All results below come from a machine-learned surrogate that estimates what the named method would give; none is a calculation or measurement. Some random noise has been added.

The ML-predicted HSE06 result for the binding energy (neutral defects, positive = bound) of the Bi$_{Si}$–Se$_{Si}$ pair in zinc-blende SiGe (F$\bar{4}$3m, an ordered alloy) is 0.3 eV.
The incremental binding energy (separate cluster and interstitial minus the combined complex, all neutral) for one Ag atom in an interstitial position bound to a cluster of one Sn substituted next to a vacancy in Ge, according to ML-predicted HSE06, is 2.9 eV.
In ML-predicted r²SCAN, the bulk-to-interface transfer energy (dopant energy at the best interface site minus that in the semiconductor) associated with Mg occupying one Ge site at an interface site in the Hf2Cu/Ge(001) stack (remark: an idealized interface) is about -2.1 eV.
The value we adopt for the ML-predicted r²SCAN dopant segregation energy (best interface site relative to the semiconductor interior, negative if the interface is preferred) of one Ru atom in an interstitial position at an interface site in the Ni3Si/SiGe(001) stack (remark: an idealized interface) is -2.3 eV.
System: the lithium-iron pair (Li_Al–Fe_i) in θ-alumina; functional: ML-predicted HSE06; E_bind for neutral defects (positive means attraction): 7.60 eV.
ML-predicted r²SCAN puts the minimum segregation energy (interface minus semiconductor interior, at the most favourable site) for a-Al0.6Si0.4O1.7 on Si(001) with substitutional P on the Si site at the interface (remark: an idealized interface; a learned potential made the glass) at -0.6 eV.
ML-predicted r²SCAN relaxed separation work for the Ni(111)/rock salt-type ZrN(110) interface after the addition of 1.2e15 O atoms per square centimetre (remark: not checked against measurements): 1.0 J m-2.
We report the ML-predicted r²SCAN segregation energy per atom (most stable interface position minus a position inside the semiconductor) for an interface between Zr3Ga2 and Si(001) containing In on the Si sublattice (remark: an idealized interface) as -1.2 eV.
Going by ML-predicted r²SCAN, the relaxed work of separation for Pd(001) on rutile-type RuO2(101) with H at 0.40 monolayer coverage where the two meet (remark: not checked against measurements) should be 1.4 J m-2.
Based on ML-predicted r²SCAN, the energy of segregation (dopant at the optimal interface site minus dopant in the semiconductor) for Sb substituting for Si located at the SiGe(001)/LuSi boundary (remark: an idealized interface) is estimated at 0.04 eV.
If ML-predicted HSE06 is used for the Re-Ru pair (Re_Si–Ru_i) in zinc-blende Si0.5Ge0.5 (F-43m, cubic, ordered arrangement of the alloy atoms), the resulting pair binding energy for neutral defects (positive = bound) is about 2.01 eV.
ML-predicted r²SCAN minimum segregation energy (interface minus semiconductor interior, at the most favourable site) for the Ni_i defect located at the Si(001)/NbNi3 boundary (remark: an idealized interface): -1.61 eV.
This section concerns an extra vanadium atom between lattice sites held at a vacant site bordered by two Ga in substitutional positions in diamond-cubic Ge (Fd-3m), whose attachment energy (one extra neutral interstitial joining a neutral cluster, positive if bound) in ML-predicted HSE06 is 2.6 eV.
Note on La on Ti's site next to vanadium on Ti's site in rutile TiO2 (P42/mnm): binding energy (positive if they attract) (between neutral defects) with ML-predicted HSE06 is 3.3 eV.
